Machine-learning estimates, not calculations

crystal  symmetry  system  functional  result
diamond cubic Si  Fd-3m  nearest-neighbour configuration of a single Fe interstitial and a single Bi atom replacing Si  ML-estimated HSE06  binding energy of the neutral pair 0.09 eV
monoclinic HfO2  P21/c  O vacancy adjacent to the As_O substitutional defect  ML-estimated HSE06  pair binding energy at total charge +3 1.05 eV
α-Al2O3  -  Li on Al's site next to Y on Al's site  surrogate HSE06  complex binding energy for total charge +1 0.77 eV